According to ML-r²SCAN+rVV10, a neutral Sb vacancy in Al4GeSb2P2Se2 (P222) (Sb-rich) has a ΔE$_f$ of 2.94 eV.